Neural-network predictions for real and hypothetical materials.

At the ML-r2SCAN+rVV10 level, triclinic C12H10MnN8 (P-1, No. 2) shows a Debye temperature of 275 K.